Estimates for ideal, clean interfaces

- I4/mmm TiAl3(101) on Fd-3m YRh2(111): ML-r2SCAN+rVV10 interfacial work of separation 3.69 J/m²
- P-3m1 Sc2C(0001) on Fm-3m Co2FeSi(110): ML-r2SCAN+rVV10 interfacial work of separation 3.73 J/m²
- Pt2Si(101)/TiAl3(101): ML-r2SCAN+rVV10 interfacial work of separation 3.45 J/m²
- Co2B(101)/CuAl2(101): ML-r2SCAN+rVV10 interfacial work of separation 3.95 J/m²
- P4/mbm Ta3B2(110) on Pm-3m NdHg(100): ML-r2SCAN+rVV10 interfacial work of separation 3.5 J/m²
- TiIr3(110)/HfRu(110): ML-r2SCAN+rVV10 interfacial work of separation 5.11 J/m²
- Pm-3n Nb3Ge(100) on Pm-3m LaPb3(111): ML-r2SCAN+rVV10 interfacial work of separation 2.21 J/m²
- InP(100)/FeS2(100): ML-r2SCAN+rVV10 interfacial work of separation 1.03 J/m²
- Cmcm HfGe2(010) on P-3m1 SiTe2(0001): ML-r2SCAN+rVV10 interfacial work of separation 1.76 J/m²
- PtCoO2(01-12)/AuBr(001): ML-r2SCAN+rVV10 (remark: this method failed a lab check: work of separation) interfacial work of separation 0.43 J/m²
- Cmcm FeAl6(001) on Fm-3m HfN(100): ML-r2SCAN+rVV10 interfacial work of separation 1.88 J/m²
- Sn(100)/LaInO3(001) interface: ML-r2SCAN+rVV10 (remark: this method failed a lab check: a work of adhesion's change between two substrates) interfacial work of separation 0.9 J/m²
- Rh(110)/ThNi2(10-11): ML-r2SCAN+rVV10 interfacial work of separation 4.77 J/m²
- Co2FeGa(100)/A15 W(100): ML-r2SCAN+rVV10 interfacial work of separation 5.14 J/m²
- Re(0001) on Al-ended Ta2AlC(0001) (211 MAX structure): ML-r2SCAN+rVV10 (remark: this method has passed no lab check, and failed one on pairs that react) interfacial work of separation 4.29 J/m²
- P-31m Ta2N(10-10) on Fm-3m ZrN(100): ML-r2SCAN+rVV10 interfacial work of separation 2.86 J/m²
- Fm-3m YB12(111) on P63/mmc Tm(10-10): ML-r2SCAN+rVV10 interfacial work of separation 4.59 J/m²
- I4/mmm VNi3(112) on Pnma ScAlO3(110): ML-r2SCAN+rVV10 (remark: this method failed a lab check: work of separation) interfacial work of separation 1.99 J/m²
- Pm-3m HfIr3(100) on F-43m ScAuSn(100): ML-r2SCAN+rVV10 (remark: this method failed a lab check: work of separation) interfacial work of separation 4.16 J/m²
- Na(100)/Zr(10-11): ML-r2SCAN+rVV10 interfacial work of separation 1.11 J/m²
- Fm-3m Ca(111) on P63/mmc Cr2AlC(0001): ML-r2SCAN+rVV10 interfacial work of separation 2.47 J/m²
- WSi2(001)/ScAs(100): ML-r2SCAN+rVV10 interfacial work of separation 1.56 J/m²
- Ta2C(01-11)/Rb2PtS2(011): ML-r2SCAN+rVV10 (remark: this method failed a lab check: work of separation) interfacial work of separation 0.91 J/m²
- Ir(110)/Fe3Si(100): ML-r2SCAN+rVV10 interfacial work of separation 5.77 J/m²
- rhombohedral Al2O3(0001)/CaMg2Sb2(10-11): ML-r2SCAN+rVV10 interfacial work of separation 1.49 J/m²
- cubic ZnS(100)/SrBi2Ta2O9(100): ML-r2SCAN+rVV10 interfacial work of separation 1.54 J/m²
- LaOF(100)/SiC(110) (F-43m): ML-r2SCAN+rVV10 interfacial work of separation 1.29 J/m²
- P-3m1 SiTe2(0001) on P6/mmm NdGa2(10-11): ML-r2SCAN+rVV10 interfacial work of separation 1.29 J/m²
- PdCu3(110)/tetragonal BaTiO3(100): ML-r2SCAN+rVV10 (remark: this method failed a lab check: work of separation) interfacial work of separation 1.59 J/m²
- Fddd TiSi2(010) on P63/mmc Mg(10-11): ML-r2SCAN+rVV10 interfacial work of separation 1.78 J/m²
- Pr(0001)/IrO2(101): ML-r2SCAN+rVV10 interfacial work of separation 4.68 J/m²
- Rh2P(111)/TaN(10-10) (P-62m): ML-r2SCAN+rVV10 interfacial work of separation 3.34 J/m²